Predictions of a model fitted to DFT for real and hypothetical materials (not calculations).

We ran ML-r²SCAN+rVV10 on a (010)-oriented monoclinic Cu16B16PoS31 surface (P2) (from the bulk band edges) and found that its ionization energy is 5.10 eV.
When hexagonal Si3N4 (10-10) covered by cubic VN (100) is calculated with ML-r²SCAN+rVV10 with HSE06 band edges (remark: this method failed a lab check), the electron barrier is 3.78 eV.
When the Cr2AlC/AlGaAs2 (110) contact is calculated with ML-DFT (r2SCAN), the interface energy is 1.48 J/m².
We ran ML-HSE06 + SOC on the junction between GaP1−xSbx (x = 0.5625) and AlAs1−xSbx (x = 0.8125), coherently strained to (110)-oriented MgSe (remark: this method failed a lab check) and found that its electron barrier from the first layer into the second is 0.13 eV.
When triclinic Ba8Na6CaBi6S2 (P1) is calculated with ML-r²SCAN+rVV10, the mean electron effective mass is 0.273 m_e.
We ran ML-DFT (r2SCAN) on the cobalt–dysprosium anti-site defect pair in monoclinic Dy3Co2Ge4 (C2/m) (charge: 0) and found that its energy to exchange two nearby atoms is 3.18 eV.
When trigonal ScHfIrPtSb2 (P3m1) is calculated with ML-DFT (r2SCAN), the bulk modulus is 144 GPa.
We ran ML-DFT (r2SCAN) on the (110) surface of ScCu4Ti (Cmmm) and found that its surface energy is 1.84 J/m2.
We ran ML-DFT (r2SCAN) on the indium–zinc anti-site defect pair in tetragonal Ir5ZnIn2B2 (P4/mbm) (charge: 0) and found that its energy to exchange two nearby atoms is 0.23 eV.
We ran ML-DFT (r2SCAN) on the YIr2/F-terminated diamond (100) contact and found that its interface energy is -2.08 J/m².
When a (100)-oriented monoclinic ordered KTe0.5Se1.5 surface (P21/c) is calculated with ML-r²SCAN+rVV10, the surface energy is 0.21 J/m2.
When single-layer h-BN in contact with NbSe2 is calculated with ML-r²SCAN+rVV10, the unrelaxed work of separation is 0.27 J/m².
We ran ML-r²SCAN+rVV10 on the (10-1) surface of Sc2Te2S (C2/m) and found that its ionization energy is 5.29 eV.
We ran an ML model of a learned potential on amorphous S-Te-Sb (19 at.% Te and 7 at.% Sb, balance S) and found that its density is 3.31 g/cm³.
We ran ML-DFT (r2SCAN) on a largely disordered Pt3Nb gate electrode on ZrO2 (remark: a learned potential made the glass; this method failed a lab check) and found that its effective work function is 4.51 eV.
When a-SiO2/(Be,Po)O_x/a-HfO2 (Be:Po = 75:25 in the interlayer) is calculated with ML-DFT (r2SCAN) (remark: a learned potential made the glass; this method failed a lab check; the HfO2 is largely crystalline), the threshold shift is -0.409 V.